Pt<sub>5</sub>La<sub>3</sub> (Cmmm, No. 65) | ML-r2SCAN | intraband plasma frequency: 3.22 eV
La<sub>6</sub>SbSe<sub>3</sub>F<sub>2</sub> (C2/m, No. 12) | ML-r2SCAN+rVV10 | intraband plasma frequency: 2.73 eV
Zr<sub>2</sub>FeRh (Fm-3m, No. 225) | ML-r2SCAN | intraband plasma frequency: 4.53 eV
MgAlGeAu (Cmcm, No. 63) | ML-r2SCAN | intraband plasma frequency: 5.43 eV
Hf<sub>12</sub>MgNi<sub>3</sub>Ir<sub>3</sub>Pb<sub>2</sub> (I422, No. 97) | ML-r2SCAN | intraband plasma frequency: 1.96 eV
TiRhB (Cmcm, No. 63) | ML-r2SCAN | intraband plasma frequency: 4.37 eV
PtPd<sub>4</sub>BiSn<sub>2</sub> (R-3m, No. 166) | ML-r2SCAN | intraband plasma frequency: 6.04 eV
Ba<sub>2</sub>AcTe<sub>3</sub> (C2/m, No. 12) | ML-r2SCAN+rVV10 | intraband plasma frequency: 3.04 eV